Approximate values: calculated results with some random noise added.

What does approximate r2SCAN give for the energy of segregation to the interface from within Si$_{0.75}$Ge$_{0.25}$ of Bi substituting for Ge or Si at the Si$_{0.75}$Ge$_{0.25}$/Si(110) heterointerface (1.19 x 10^14 cm^-2) (remark: the alloy is an ordered stand-in)? 0.0 eV.
Here the segregation energy relative to bulk silicon for Cu in an interfacial interstitial site of the Ge-on-Si(110) heterostructure (0.8 x 10^14 cm^-2) (remark: another sort of site lies lower) is given by approximate r2SCAN as about 0.0 eV.
With approximate HSE06, the segregation energy relative to bulk silicon for substitutional In on the Si site at the GaP/Si(001) interface (1.69 x 10^14 cm^-2) is -0.89 eV.
The approximate r2SCAN number for the segregation energy relative to bulk silicon of Na as an interstitial at the interface of Si on Si0.75Ge0.25(001) (1.66×10¹⁴ per cm²) (remark: the alloy is an ordered stand-in) is about -0.21 eV.
For a system consisting of carbon replacing germanium or silicon at the interface between the Ge layer and the Si$_{0.25}$Ge$_{0.75}$(001) substrate (1.59 x 10^14 cm^-2) (remark: the alloy is an ordered stand-in), the approximate r2SCAN segregation energy relative to bulk germanium is about -0.2 eV.
The entry for Cu as an interstitial at the interface of In0.25Ga0.75N on GaN(0001) (2.85×10¹⁴ per cm²) records the approximate r2SCAN energy of segregation to the interface from within GaN as -0.4 eV.
Approximate HSE06 | an interfacial B impurity occupying the Al, Ga or In site in the In$_{0.5}$Al$_{0.5}$P-on-In$_{0.5}$Ga$_{0.5}$P(001) heterostructure (1.55 x 10^14 cm^-2) | energy of segregation to the interface from within In$_{0.5}$Ga$_{0.5}$P | about 0.0 eV
For the segregation energy relative to bulk germanium of bismuth replacing germanium or silicon at the interface between the Ge layer and the Si$_{0.25}$Ge$_{0.75}$(001) substrate (1.59 x 10^14 cm^-2) (remark: the alloy is an ordered stand-in), approximate HSE06 yields about -0.04 eV.
Property: energy of segregation to the interface from within GaAs; system: Al substituting for Ga or In at the In$_{0.5}$Ga$_{0.5}$P/GaAs(001) interface (1.56 x 10^14 cm^-2); approximate r2SCAN value: -0.2 eV.
The approximate r2SCAN data give the energy of segregation to the interface from within InP for Ge substituting for Al or In at the In$_{0.5}$Al$_{0.5}$As/InP(001) interface (1.43 x 10^14 cm^-2) as -0.11 eV.
If approximate HSE06 is used for Be replacing Ge or Si at the interface between Ge and the Si(110) substrate (1.59 x 10^14 cm^-2), the resulting segregation energy relative to bulk silicon is about -1.14 eV.
